Rough figures, taken from calculations and perturbed at random

Q: What does approximate r2SCAN give for Li on interstitial sites in the +1 charge state in HfO2 [P21/c] (monoclinic)?
A: The migration barrier (within the (1 0 0) plane) is 1.45 eV.

Q: What does approximate HSE06 give for the first-neighbour pair formed by one N atom in an interstitial position and N substituting for C in 4H-SiC (remark: N_i can rearrange into a lower defect)?
A: The binding energy evaluated at mid-gap is 0.8 eV.